ML estimates for known or invented materials.

With ML-r²SCAN with HSE06's shift, we obtain for amorphous Sb21Si27Ga30Se22 (remark: a learned potential made the glass; this method failed a lab check) a predicted Tauc gap of 0.7 eV. With an ML model of a learned potential, we obtain for glassy Ge₄₆Te₂₅Se₂₉ a density of 5.0 g/cm³. Calculations on the (0001) surface of trigonal RbCu₂In in P-3m1, No. 164 with ML-r²SCAN+rVV10 yield a work function of 2.0 eV. Calculations on rhombohedral Tc₆Ni₅₅AsP₈ in R32, No. 155 with ML-r2SCAN yield a shear modulus of 79 GPa. With ML-r²SCAN+rVV10 with HSE06 band edges, we obtain for rhombohedral RbLuO₂(0001) grown on monoclinic NiPS₃(001) a valence offset (film less substrate) of 1.3 eV. With ML-HSE06 with spin–orbit coupling, we obtain for AlAs0.875Sb0.125/In0.25Al0.75As0.3125P0.6875 on InP(001) (remark: this method failed a lab check) an electron barrier from the first layer into the second of -0.1 eV. Calculations on tetragonal Ba₃Mn₃VF₂₁ in I4₁, No. 80 with ML-r²SCAN+U yield a mean electron effective mass of 22 electron masses. With ML-r²SCAN+rVV10 with HSE06 band edges, we obtain for cubic ScPd₃(111) on top of orthorhombic OsP₂(101) (remark: this method failed a lab check) an electron barrier of 0.7 eV. With ML-r2SCAN, we obtain for orthorhombic Ta₂NbPd in Imm2, No. 44 a predicted band gap of 0.0 eV. With ML-r2SCAN, we obtain for tetragonal SrNi₄Ga₈ in I4/mmm, No. 139 a predicted band gap of 0.0 eV. With ML-r2SCAN, we obtain for amorphous Ni67Al26Si7 oxide (remark: a learned potential made the glass) a static dielectric constant of 10. Calculations on the (114) surface of tetragonal Co₂Al₄O₉ in P-4m2, No. 115 with ML-r²SCAN+rVV10 yield a surface energy of 2.3 J/m². Calculations on Sn(101)/single-layer α-In₂Se₃ (octahedral In down) with ML-r²SCAN+rVV10 yield a unrelaxed work of separation of 0.5 J/m². With ML-r2SCAN, we obtain for the (100) surface of tetragonal Li₃Pd₂ in I4/mmm, No. 139 a work function of 3.1 eV. With ML-r²SCAN+U, we obtain for Ra2Mn2TiSi2O9(PO4) in P-1 a mean electron effective mass of 5 electron masses. With ML-HSE06, we obtain for trigonal LiSrMoF₆ in P312, No. 149 a predicted band gap of 4.5 eV. Calculations on glassy Mg₀.₅₅Si₀.₄₅O₁.₂₂₃N₀.₁₅₁ with ML-r2SCAN (remark: a learned potential made the glass) yield a predicted gap with tail states of 3.5 eV. With ML-r²SCAN+rVV10, we obtain for the (013) surface of orthorhombic AgSbTeS in Pnma, No. 62 an ionization potential of 5.2 eV. With ML-r2SCAN, we obtain for triclinic Y₁₃C₆₇ in P1, No. 1 a resistivity at 300 K of 31 μΩ cm. With ML-r2SCAN, we obtain for the V_{Bi}× defect in monoclinic Li₅Mo₇Bi₁₂ in C2/m, No. 12 (Bi-rich conditions) a formation energy of 1.3 eV. With ML-r²SCAN+rVV10, we obtain for hexagonal Zr(10-10) on top of cubic SrS(100) (remark: this method failed a lab check) a work of separation of 1.2 J/m². With ML-r²SCAN with HSE06 band edges, we obtain for TaV2 on SiGe(001) (remark: this method failed a lab check) an electron barrier of 0.6 eV. With ML-r2SCAN, we obtain for hexagonal Hf₆BAs₂ in P-62m, No. 189 a shear modulus of 98 GPa. Calculations on Fe in the Ag matrix (T = 600 K) with ML-r2SCAN yield a free energy of segregation to grain boundaries of -0.1 eV.